Surrogate-model predictions

According to estimated hybrid DFT (HSE06), the Cu_i–In_Ga center in monoclinic gallium(III) oxide has a pair binding energy for neutral defects (positive = bound) of 0.04 eV.
At the surrogate hybrid DFT (HSE06) level, the Mn_i–V_C center in diamond (carbon) shows a pair binding energy for (V_C–Mn_i)^-2 formed from V_C^-2 + Mn_i^0 (positive = bound) of 7.78 eV.
At the ML-hybrid DFT (HSE06) level, B on C's site next to interstitial N in 4H-SiC [P63mc] shows a pair binding energy for neutral defects (positive = bound) of 2.21 eV.
According to estimated hybrid DFT (HSE06), Cl on S's site next to Mg on Mo's site in 2H-MoS2 [P63/mmc] has a pair binding energy for Fermi level at the conduction band minimum (positive = bound) of 1.25 eV.
According to surrogate hybrid DFT (HSE06), the Sb_Si–C_O center in low quartz (silica) has a pair binding energy for Fermi level at the valence band maximum (positive = bound) of -0.22 eV.
At the estimated hybrid DFT (HSE06) level, the F_i–La_Hf center in m-hafnia shows a pair binding energy for Fermi level at the host's own trapped hole's level (positive = bound) of 1.34 eV.
According to estimated hybrid DFT (HSE06), the H_i–As_N center in wurtzite aluminum nitride has a pair binding energy for (As_N–H_i)^+2 formed from As_N^+1 + H_i^+1 (positive = bound) of -0.18 eV.
At the surrogate hybrid DFT (HSE06) level, the V_O–Fe_Zr center in ordered Hf0.5Zr0.5O2 [Pc] (ordered mixed crystal) shows a pair binding energy for neutral defects (positive = bound) of 4.78 eV.